Within ML-r2SCAN+rVV10, non-crystalline B2O3-SrO (molar ratio 34.2:65.8) (remark: a learned potential made the glass) is found to have a formation energy of -3.0 eV/atom.

Within ML-r²SCAN, amorphous Si86Al14 oxynitride with 30% N (remark: a learned potential made the glass) is found to have a formation energy of -2.3 eV/atom.

Within ML-HSE06, substitutional calcium on the silver site (Ca(Ag)) in AgInSeS (Cc, #9) (remark: further charges may be stable) is found to have a transition level above valence band (+1/0) of 1.2 eV.

Within ML-r2SCAN+rVV10 with HSE06 band edges, a KI(110) [Fm-3m]/Mg2GeO4(110) [Fd-3m] stack is found to have a valence offset (film less substrate) of 1.4 eV.